Estimated by a model fitted to DFT

When Pm-3m MgAg(111) on Fd-3m HfMo2(111) is calculated with ML-predicted r2SCAN+rVV10, the work of separation is 3.16 J/m². When Fm-3m Ca(111) on Im-3m Na(110) is calculated with ML-predicted r2SCAN+rVV10, the work of separation is 0.69 J/m². We ran ML-predicted r2SCAN+rVV10 on P4/mmm NbRu(101) on I-43m Pd16S7(110) and found that its work of separation is 4 J/m². When Pm-3m Pd3Sn(110) on Pnma Cr3C(001) is calculated with ML-predicted r2SCAN+rVV10, the work of separation is 4.25 J/m².